{"formula": "La2Hf2O7(110) (Fd-3m) with an InN(10-10) (P6_3mc) overlayer", "xc": "ML-r2SCAN+rVV10 with HSE06 band edges", "VBO (InN relative to La2Hf2O7) [eV]": 1.6}